- Nb2O5 [#12]: ML-DFT-r2SCAN electron polaron coupling constant α 1.97
- Al2TeO6 [P321]: ML-DFT-r2SCAN electron polaron coupling constant α 1.58
- Na3VO4 [#173]: ML-DFT-r2SCAN electron polaron coupling constant α 11.2
- Li2CN2 [#139]: ML-DFT-r2SCAN electron polaron coupling constant α 2.03
- KLiAl10H5I5 [P-1]: ML-DFT-r2SCAN electron polaron coupling constant α 1.64
- Rb3POS3 [#36]: ML-DFT-r2SCAN electron polaron coupling constant α 3.51
- Zr5Sb5Ru2Rh3 [#216]: ML-DFT-r2SCAN electron polaron coupling constant α 0.45
- YI [#12]: ML-r2SCAN+rVV10 and r2SCAN electron polaron coupling constant α 1.00
- Mn9Sn2GeAs9S24 [P-1]: ML-DFT-r2SCAN electron polaron coupling constant α 1.24
- SrTi3O7 [#62]: ML-DFT-r2SCAN electron polaron coupling constant α 4.2
- AgZn2GaSe4 [I-42m]: ML-DFT-r2SCAN electron polaron coupling constant α 0.302
- AlBiO2Te [I4mm]: ML-DFT-r2SCAN electron polaron coupling constant α 1.00
- In2SiSe [#7]: ML-DFT-r2SCAN electron polaron coupling constant α 0.186
- NaGa(SeO4)2 [C2/m]: ML-DFT-r2SCAN electron polaron coupling constant α 2.65
- ZnSnAsP [#24]: ML-r2SCAN+rVV10 and r2SCAN electron polaron coupling constant α 0.063
- Bi2SeO6 [P321]: ML-DFT-r2SCAN electron polaron coupling constant α 2.35
- Cs3Ag3Bi2 [C2/m]: ML-r2SCAN+rVV10 and r2SCAN electron polaron coupling constant α 1.11
- PbMnGeO4 [#62]: ML-DFT-r2SCAN electron polaron coupling constant α 2.18
- Cs3Gd2Br9 [#167]: ML-r2SCAN+rVV10 and r2SCAN electron polaron coupling constant α 19.1
- HfSiAs4P4O24 [#15]: ML-DFT-r2SCAN electron polaron coupling constant α 2.51
- CsLuZnS3 [#63]: ML-r2SCAN+rVV10 and r2SCAN electron polaron coupling constant α 2.22
- Ag2Al2Se3S [C2]: ML-DFT-r2SCAN electron polaron coupling constant α 0.46
- Sr2LaVO6 [#12]: ML-DFT-r2SCAN electron polaron coupling constant α 3.46
- AgMg2GaSe4 [#121]: ML-DFT-r2SCAN electron polaron coupling constant α 0.48